{"formula": "K3ZnHP2O8", "sg": "C2/m", "case": "(001) surface", "xc": "ML-DFT-r2SCAN", "VBM depth below vacuum [eV]": 5.46}
{"formula": "Ba15ZnO4F24(24-1) surface", "sg": "No. 8", "xc": "ML-DFT-r2SCAN", "surface energy γ [J m⁻²]": 0.38}
{"formula": "IrSe", "sg": "Cmcm", "case": "(111) surface", "xc": "an ML model of the study of adsorption in HSE06 (starting from r²SCAN+rVV10's structures)", "DFT-HSE06 adsorption energy of atomic sulfur [eV]": -0.55}
{"formula": "Sb in Pd at 450 K", "xc": "ML-DFT-r2SCAN", "Gibbs free energy of grain boundary segregation [eV]": -0.40}
{"formula": "CuBSe2", "sg": "No. 122", "case": "Al atom occupying a Cu lattice site", "xc": "ML-DFT-HSE06", "remark": "further charges may be stable", "ε(+/0) − Ev [eV]": 1.41}
{"formula": "K6Ca3Ag4F19", "sg": "No. 123", "xc": "ML-DFT-r2SCAN", "predicted energy gap [eV]": 0.00}
{"formula": "Mn3Fe9Ge2Ir2(112) surface", "sg": "No. 8", "xc": "ML-DFT-r2SCAN", "work function φ [eV]": 4.56}
{"formula": "LaPdPtZn(0001) surface", "sg": "No. 160", "xc": "ML-DFT-r2SCAN", "work function φ [eV]": 2.30}
{"formula": "Na2CsPuBr6", "sg": "No. 146", "xc": "ML-DFT-HSE06", "predicted energy gap [eV]": 3.56}
{"formula": "Cu2ZnGeSe4", "sg": "I-42m", "case": "Y on Zn's site", "xc": "ML-r²SCAN with HSE06 band edges", "remark": "further charges may be stable", "ε(+/0) − Ev [eV]": 0.80}
{"formula": "a-Al0.8Sc0.2O1.29N0.14/4H-SiC", "xc": "ML-r²SCAN with hybrid band edges", "remark": "a learned potential made the glass; this method failed a lab check", "barrier height for electrons going from the semiconductor to the insulator [eV]": 1.02}
{"formula": "interface of In0.1875Al0.3125Ga0.5As0.375P0.625 with GaAs1−xSbx (x = 0.25) (substrate: GaAs(001))", "xc": "ML-HSE06 + spin-orbit coupling", "remark": "this method failed a lab check", "barrier height for electrons going from the first layer to the second layer [eV]": -0.22}